These calculated values have been blurred a little, so none is exact

Q: What does approximate HSE give for a C_O-In_Hf pair in monoclinic hafnium oxide?
A: The binding energy (positive if they attract) (between neutral defects) is 3.09 eV.

Q: What does approximate HSE give for a F_O-Y_Hf pair in zircon-type hafnium silicate (remark: the host may rearrange around F_O–Y_Hf(-2); the host may rearrange around F_O(-1))?
A: The binding energy (positive if they attract) (F_O(-1) + Y_Hf(-1) → F_O–Y_Hf(-2)) is 0.19 eV.